Compound & Space group & Method & Predicted band gap [eV] \\
\hline
Ta$_8$Ti$_2$S & C2/m, No. 12 & ML-DFT (r2SCAN) & 0.00 \\
Hf$_3$O$_5$ & I4/mmm, No. 139 & ML-DFT (r2SCAN) & 0.00 \\
Co$_2$LaSiP & I4mm, No. 107 & ML-DFT (r2SCAN) & 0.00 \\
TaGd$_5$ & Amm2, No. 38 & ML-DFT (r2SCAN) & 0.00 \\
Ca$_4$SeCl$_6$ & Cm, No. 8 & ML-r2SCAN+rVV10 & 4.33 \\
H$_2$C$_4$N$_2$O$_3$F$_2$ & P$\bar{1}$, No. 2 & ML-r2SCAN+rVV10 & 3.49 \\
LuZr7Sb12 & P3 & ML-DFT (r2SCAN) & 0.00 \\
Ge7H5N3OS & P21/c & ML-r2SCAN+rVV10 & 1.97 \\
WPd$_3$Cr$_5$Se$_{14}$ & P312, No. 149 & ML-r2SCAN+rVV10 & 0.00 \\
GaOCl (gallium oxide chloride) & P3, No. 143 & ML-DFT (r2SCAN) & 3.88 \\
IrRh$_6$Mn & P4/mmm, No. 123 & ML-DFT (r2SCAN) & 0.00 \\
Tl$_6$CsFrBr$_8$ & P$\bar{1}$, No. 2 & ML-r2SCAN+rVV10 & 3.01 \\